a-Zn0.69Ga0.28Si0.03O1.17 by ML-r2SCAN (remark: a learned potential made the glass) => static dielectric constant 11.8
a-Nb0.93Al0.07Ox by ML-r2SCAN (remark: a learned potential made the glass) => static dielectric constant 22.1